Q: What does ML-r²SCAN+rVV10 give for triclinic C₂₄H₃₈Si₂ [P1̄, no. 2]?
A: The modulus of elasticity in shear is 5 GPa.

Task: estimate the ML-HSE06 result for monoclinic CaGdMnN₄ [P2₁/m, no. 11].
Answer: electronic dielectric constant 6.2